Approximate values from a learned model (not simulated directly):

crystal & space group & functional & electronic density of states at the Fermi level N(E$_{F}$) [per eV per atom] \\
\hline
Sc$_{7}$InSi$_{3}$IrPd$_{5}$ & Immm & ML-r2SCAN & 0.404 \\